Properties predicted by machine learning for possibly hypothetical materials (not first-principles results).

[ML-r²SCAN+U] PbSiO₃ (space group No. 61): formation enthalpy = -2.42 eV atom⁻¹
[ML-r²SCAN with HSE06's shift] amorphous Si₀.₇₁B₀.₂₉O₀.₈₅₁N₀.₆₆₉ (remark: a learned potential made the glass; this method failed a lab check): predicted E_g (Tauc) = 5.18 eV
[ML-r²SCAN+rVV10] 1L WSSe (S side down) in contact with Au(100): unrelaxed separation energy per unit area = 0.69 J/m2
[ML-r²SCAN+rVV10] hexagonal Ti(0001)/anosovite-type Ta₃N₅(110) junction (remark: this method failed a lab check): work of separation = 4.01 J/m2
[ML-DFT-HSE06] yttrium tantalum molybdenum oxide Y6Ta2MoO18 (space group C2/c), manganese incorporated on the yttrium sublattice (remark: further charges may be stable): ε(0/−1) − E_v = 1.73 eV
[ML-DFT-r2SCAN] (100) In₁₀Ta₃Ca₂Li₂ surface (space group No. 139): work function φ = 3.92 eV
[ML-r²SCAN with HSE06 band edges] Rh₂Sb/3C-SiC(100) interface (remark: this method failed a lab check): electron Schottky barrier = 0.78 eV
[ML-DFT-r2SCAN] (01-11) Ga₂Mn₆La₂Sr₃K₂ surface (space group No. 156): work function φ = 2.56 eV
[ML-DFT-r2SCAN] ScCu/InP(100) interface: specific interfacial energy = -1.32 J/m2
[ML-DFT-r2SCAN] Tl₂Mg₂B₂S₇ (space group No. 2): static ε_r = 17.6
[ML-DFT-r2SCAN] Ba2ZnSi (space group Amm2): α_V/3 at room temperature = 16.7 ppm/K
[ML-r²SCAN+rVV10] P-3m1 TiTe2(0001) on Fm-3m CaS(100) (remark: this method failed a lab check): work of separation = 0.34 J/m2
[ML-DFT-r2SCAN] Au₄CuMg₅ (space group No. 123), interchange of one Au atom and one Mg atom, charge: 0: total energy change on exchanging the positions of two nearby atoms = 0.79 eV
[ML-r²SCAN, quasi-harmonic to first order] VB₂ (space group No. 191): direction-averaged linear expansion coefficient α_L(300 K) computed with the r2SCAN functional = 6.0 ppm/K
[an ML model of a dielectric-dependent hybrid with spin–orbit coupling] SrHf0.5Ti0.5O3/Y0.5Bi0.5ScO3 on LaGa0.5Sc0.5O3(001) (remark: this method failed a lab check): conduction band offset (Y₀.₅Bi₀.₅ScO₃ relative to SrHf₀.₅Ti₀.₅O₃) = 0.51 eV
[ML-DFT-HSE06] Po₃Bi₃Br₆N₅O₃F₆ (space group No. 25): predicted band gap = 2.52 eV
[ML-DFT-HSE06] Mg₃Sb₂ (space group No. 12): ion-clamped dielectric constant = 10.5
[ML-r²SCAN+U and HSE06] ZnCa₅O₆ (space group No. 12): static ε_r = 33.4
[ML-r²SCAN+rVV10 with HSE06 band edges] monolayer ZrS2 on As(0001) (remark: this method failed a lab check): electron Schottky barrier = 0.26 eV
[ML-RPBE] Sc4Co2Zn5 (space group P2/m), (001) surface: RPBE ΔE_ads(*H) = -0.42 eV
[ML-r²SCAN+D4] Ca₄BaO₅ (space group No. 2): formation enthalpy = -3.08 eV atom⁻¹
[ML-r²SCAN+U and HSE06] K3ZnMn2F9 (space group P-3m1): ion-clamped dielectric constant = 2.16
[ML-DFT-r2SCAN] crystalline Nb₃PtN₄ on amorphous HfO₂ (remark: a learned potential made the glass): unrelaxed interfacial separation energy per unit area = 2.10 J/m2
[ML-DFT-r2SCAN] (001) CrInMgO₄ surface (space group No. 91): E_vac − E_VBM = 4.78 eV